Estimates, from a fitted model

Quick answer: AgCl₀.₄Br₀.₆ has a room-temperature ML-estimated static dielectric constant of 15.0.
Quick answer: Ba₂La₂MgW₂O₁₂ has a room-temperature ML-estimated static dielectric constant of 17.3.
Quick answer: CaAl₄Si₅O₁₇ has a room-temperature ML-estimated static dielectric constant of 4.56.